crystal & space group & theory & remark & result \\
\hline
hafnium in gold at 600 K & - & ML-r2SCAN meta-GGA & - & ΔG_seg (bulk → GB) -0.17 eV \\
V5Fe4Cu4Sb2Rh7 & #82 & ML-r2SCAN meta-GGA & - & ΔH_f -0.22 eV per atom \\
Hf2FeCu3Al2 & #156 & ML-r2SCAN meta-GGA & - & plasma frequency ω_p 2.66 eV \\
amorphous Ge71W19S10 oxide & - & ML-r2SCAN meta-GGA & a learned potential made the glass & ε(0) 6.44 \\